Q: What does ML-r²SCAN+rVV10 with HSE06 band edges give for rhombohedral GaBO$_{3}$(10$\bar{1}$1) deposited on orthorhombic PtF$_{4}$(010)?
A: The valence band lineup (GaBO$_{3}$ measured from PtF$_{4}$) is -0.01 eV.

Task: estimate the ML-r²SCAN+rVV10 with HSE06 band edges result for cubic MgS(100) deposited on cubic SiGe(110).
Answer: valence band lineup (MgS measured from SiGe) -2.30 eV

Q: What does ML-r²SCAN+rVV10 with HSE06 band edges give for F-43m YNiBi(110) on P4mm PbTiO3(100)?
A: The valence band lineup (YNiBi measured from PbTiO$_{3}$) is 2.78 eV.

Q: What does ML-r²SCAN+rVV10 with HSE06 band edges give for wurtz-stannite Cu$_{2}$ZnSiS$_{4}$(010) deposited on cubic NaBr(110), fit 2?
A: The valence band lineup (Cu$_{2}$ZnSiS$_{4}$ measured from NaBr) is 1.83 eV.

Q: What does ML-r²SCAN+rVV10 with HSE06 band edges give for tetragonal BiOCl(001) deposited on half-Heusler DyNiSb(110) (remark: 4f levels left out)?
A: The valence band lineup (BiOCl measured from DyNiSb) is -3.64 eV.

Task: estimate the ML-r²SCAN+rVV10 with HSE06 band edges result for cubic GaSb(100) deposited on orthorhombic SrZnO$_{2}$(001), fit 2.
Answer: valence band lineup (GaSb measured from SrZnO$_{2}$) 3.32 eV

Task: estimate the ML-r²SCAN+rVV10 with HSE06 band edges result for orthorhombic Sr$_{2}$SnS$_{4}$(010) deposited on cubic BeS(110).
Answer: valence band lineup (Sr$_{2}$SnS$_{4}$ measured from BeS) 0.59 eV

Q: What does ML-r²SCAN+rVV10 with HSE06 band edges give for MoSi2-type OsAl$_{2}$(001) deposited on monoclinic Lu$_{2}$WO$_{6}$(100)?
A: The valence band lineup (OsAl$_{2}$ measured from Lu$_{2}$WO$_{6}$) is 3.86 eV.

Task: estimate the ML-r²SCAN+rVV10 with HSE06 band edges result for orthorhombic MoO$_{3}$(100) deposited on cubic MgSe$_{2}$(110).
Answer: valence band lineup (MoO$_{3}$ measured from MgSe$_{2}$) -2.46 eV

Q: What does ML-r²SCAN+rVV10 with HSE06 band edges give for trigonal SnSe$_{2}$(0001) deposited on cubic NaMgF$_{3}$(100)?
A: The valence band lineup (SnSe$_{2}$ measured from NaMgF$_{3}$) is 2.65 eV.

Task: estimate the ML-r²SCAN+rVV10 with HSE06 band edges result for R-3m RbLaO2(10-11) on R-3c TeO3(01-12).
Answer: valence band lineup (RbLaO$_{2}$ measured from TeO$_{3}$) 2.00 eV

Q: What does ML-r²SCAN+rVV10 with HSE06 band edges give for tetragonal ZnGeAs$_{2}$(100) deposited on trigonal HfSe$_{2}$(0001)?
A: The valence band lineup (ZnGeAs$_{2}$ measured from HfSe$_{2}$) is 0.74 eV.